According to ML-r2SCAN, the Ge–Sn exchange defect in Rb2SnGe3O9 in P63/m (charge: 0) has a total energy change on exchanging the positions of two nearby atoms of 0.82 eV.
According to ML-r2SCAN, the S–Zn exchange defect in Zn5As2S10 in C2 (charge: 0) has a total energy change on exchanging the positions of two nearby atoms of 3.40 eV.
According to ML-r²SCAN+rVV10, the Si–Te exchange defect in Nb2SiTe10 in P21212 (charge: 0) has a total energy change on exchanging the positions of two nearby atoms of 1.96 eV.
According to ML-r2SCAN, the Ag–Cu exchange defect in intermetallic Cu3Ag2 in P4/m (charge: 0) has a total energy change on exchanging the positions of two nearby atoms of -0.03 eV.
According to ML-r2SCAN, the Ca–Zn exchange defect in intermetallic CaAuZn3 in Cmcm (charge: 0) has a total energy change on exchanging the positions of two nearby atoms of 1.64 eV.
At the ML-r2SCAN level, the Ta–Au exchange defect in intermetallic Au4Ta in P213 (charge: 0) shows a total energy change on exchanging the positions of two nearby atoms of 1.74 eV.
At the ML-r2SCAN level, the Mo–Fe exchange defect in intermetallic Fe3Mo in P4/nmm (charge: 0) shows a total energy change on exchanging the positions of two nearby atoms of 0.01 eV.
At the ML-r2SCAN level, B and Co on each other's sites in Co2B in Pnma (charge: 0) shows a total energy change on exchanging the positions of two nearby atoms of 2.90 eV.